Estimates, from a fitted model

ML-estimated formation enthalpy [eV/atom]
TiPbF6: -3.11
SrPdF6: -2.49
TiGeIr2: -0.68
Ag10Sb7: 0.00
CrAs3H21O21: -1.13
CaZr2: 0.01
ZrK3 (space group Pmmn, No. 59): 0.16
TaBr4: -1.04
Ta0.75Sb0.25O0.927 (space group P-6m2): -2.13
SiMgAlO4F: -3.42
Bi0.97As0.03: 0.01
Y6Te2O13: -3.16
POBr: -1.07
Ce3Fe4Si5: -0.66
KLaH4: -0.51
RbLiPbI2Br2: -1.30
HfFe5: -0.15
Na0.97Rb0.03MnO4: -1.36
RhAu: 0.12
Hf2Ni3Sb4 (space group Cmce): -0.54
SrHO2: -2.09
Ca0.7Mg0.37Ga1.94O4: -2.60
OsMg2: -0.03
RbRhLaP2HO9: -2.43